{"formula": "Y2Si2Ni9", "sg": "Cm", "xc": "ML-r2SCAN", "ωp [eV]": 2.64}
{"formula": "amorphous Al25.2Bi14.8O60", "xc": "ML-r2SCAN", "remark": "a learned potential made the glass", "εs": 14.7}
{"formula": "Fm-3m NaCl(100) on Pnma CaSc2O4(001)", "xc": "ML-r2SCAN+rVV10", "remark": "this method failed a lab check", "work of separation per unit area [J/m²]": 0.61}
{"formula": "K2LiYH6", "sg": "Fm-3m", "xc": "ML-r2SCAN", "electron effective mass m* [m_0]": 0.63}
{"formula": "MgZn2CdSe4", "sg": "I-42m", "case": "Cr-on-Zn substitution (Cr_{Zn})", "xc": "ML-r2SCAN+rVV10 with HSE06 band edges", "remark": "further charges may be stable", "ε(0/1+) − Ev [eV]": 0.81}
{"formula": "amorphous Si33.6Al2.1O52.1N12.2", "xc": "ML-r2SCAN", "remark": "a learned potential made the glass", "estimated bandgap energy with band tails included [eV]": 4.08}
{"formula": "Pd2AuIn", "sg": "Pmmn", "xc": "ML-r2SCAN", "heat of formation [eV atom⁻¹]": -0.43}
{"formula": "Nb3Sc8Fe", "sg": "P3m1", "xc": "ML-r2SCAN", "heat of formation [eV atom⁻¹]": 0.07}
{"formula": "single-layer GeS supported on Mo(110)", "xc": "ML-r2SCAN+rVV10 with HSE06 band edges", "remark": "this method failed a lab check", "n-type barrier height [eV]": 1.04}
{"formula": "Zr3Au on top of ZnO(10-10)", "xc": "ML-r2SCAN", "γ_int [J/m²]": -3.83}
{"formula": "Y9Sc3Ga3BS24", "sg": "P-1", "case": "F on S's site", "xc": "ML-HSE06", "remark": "further charges may be stable", "ε(0/1+) − Ev [eV]": 2.62}
{"formula": "amorphous Al60Si33Nb7 oxide", "xc": "ML-r2SCAN+rVV10", "remark": "a learned potential made the glass", "ΔE_form [eV atom⁻¹]": -3.07}